Estimated by a model fitted to DFT

{"formula": "Im-3m Mo(100) on P4/mmm CuAu(001)", "xc": "ML-predicted r2SCAN+rVV10", "work of interfacial separation [J/m2]": 4.27}
{"formula": "marcasite-type NiSb2 (101)/cubic Fe (100)", "xc": "ML-predicted r2SCAN+rVV10", "work of interfacial separation [J/m2]": 2.74}